Note: every value here is a machine-learned estimate of the named method's result; none was calculated or measured. Some random noise has been added.

At the surrogate HSE06 level, the association energy for neutral defects (positive if bound) for the Nb(Si)-P(Ge) complex in zinc blende SiGe (an ordered alloy) is 1.13 eV.
For a substitutional oxygen impurity at the germanium site neighboring a substitutional chromium impurity at the silicon site in zinc-blende Si0.5Ge0.5 (alloy with ordered site occupancy), the complex binding energy (energy cost of separating the pair) for neutral defects at the surrogate HSE06 level of theory is about 2.1 eV.
We consider a vacancy decorated with two C and two P on adjacent substitutional sites in α-germanium, for which the surrogate HSE06 total binding energy (fully separated minus clustered, neutral charge states throughout) is 3.3 eV.
What does surrogate r2SCAN give for the interfacial dopant segregation energy of the nitrogen interstitial at the Ca₅Ge₃/Si (110) interface (remark: an idealized interface)? about -2.68 eV.
Modelling an extra chlorine atom between lattice sites at the Si (111) face beneath a layer of K (remark: an idealized interface) with surrogate r2SCAN, one finds that the dopant segregation energy is -7.4 eV.
Our surrogate HSE06 estimate of the binding energy (positive if they attract) (between neutral defects) for La on In's site next to interstitial Ag in bixbyite In2O3 (Ia-3) is 0.1 eV.
For a system consisting of the (Mg_Al + Moᵢ) complex in AlAs, the surrogate HSE06 pair binding energy for neutral pair from neutral constituents (> 0 is attractive) is about 2.01 eV.
For the Fe_Si–Pd_i center in β-trisilicon tetranitride, the Eb (positive means attraction) for neutral pair from neutral constituents expected from surrogate HSE06 is 4.7 eV.
